Rough figures, taken from calculations and perturbed at random

At the approximate HSE06 hybrid DFT level, the strontium-yttrium pair (Sr<sub>La</sub>–Y<sub>La</sub>) in hexagonal La<sub>2</sub>O<sub>3</sub> shows a pairing energy (positive means attraction) for Fermi energy at mid-gap of -0.16 eV. At the approximate r2SCAN meta-GGA level, B migration by the vacancy mechanism in SiC (P63mc) (4H, on Si's site, paired with a vacancy of Si, charge -2, unpaired electrons: 3) shows an E<sub>m</sub> in the (0 0 1) plane of 2.92 eV.